Q: What does ML-r²SCAN give for hexagonal NbMg₂ (P6₃/mmc, #194)?
A: The phonon contribution to the Helmholtz free energy (T = 1000 K) is -333 meV atom⁻¹.

Task: estimate the ML-r2SCAN+rVV10 result for RuMoSe4 (P-6m2).
Answer: phonon contribution to the Helmholtz free energy (T = 1000 K) -351 meV atom⁻¹

Task: estimate the ML-r2SCAN+rVV10 result for rhombohedral ZnAlPTe (R3m, #160).
Answer: phonon contribution to the Helmholtz free energy (T = 1000 K) -352 meV atom⁻¹

Q: What does ML-r2SCAN+rVV10 give for monoclinic Y₆Te₃Se₂S (C2, #5)?
A: The phonon contribution to the Helmholtz free energy (T = 1000 K) is -440 meV atom⁻¹.